Estimated by a model fitted to DFT

## barium magnesium tungstate (100)/strontium hafnate (010) interface
ML-r2SCAN+rVV10 results
work of separation: 2.87 J/m2

## tantalum carbide (100)/hafnium tritelluride (001) interface
ML-r2SCAN+rVV10 results
work of separation: 0.95 J/m2

## YNi₂(100)/magnesium dititanate (110) interface
ML-r2SCAN+rVV10 results
remark: this method failed a lab check: work of separation
work of separation: 2.52 J/m2

## nickel(100)/platinum manganese (101) interface
ML-r2SCAN+rVV10 results
work of separation: 4.11 J/m2

## R3m BaTiO3(11-20) on Fm-3m NaCl(100)
ML-r2SCAN+rVV10 results
work of separation: 0.51 J/m2

## indium arsenide (110)/germanium monosulfide (100) interface
ML-r2SCAN+rVV10 results
work of separation: 0.34 J/m2

## aluminum antimonide (110)/yttrium fluoride (010) interface
ML-r2SCAN+rVV10 results
work of separation: 0.6 J/m2

## titanium monoselenide (101̄0)/silver hexafluoroantimonate (100) interface
ML-r2SCAN+rVV10 results
remark: this method failed a lab check: work of separation
work of separation: 0.67 J/m2

## LuIr₂(100)/barium antimonate (101̄2) interface
ML-r2SCAN+rVV10 results
remark: this method failed a lab check: work of separation
work of separation: 3.07 J/m2

## gallium arsenide (110)/InGaAs₂(112) [zincblende (110)] interface
ML-r2SCAN+rVV10 results
work of separation: 1.61 J/m2

## silver thiophosphate (100)/aluminum antimonide (110) interface
ML-r2SCAN+rVV10 results
work of separation: 0.85 J/m2

## ditantalum nitride (101̄0)/copper indium diselenide (101) interface
ML-r2SCAN+rVV10 results
remark: this method failed a lab check: work of separation
work of separation: 2.25 J/m2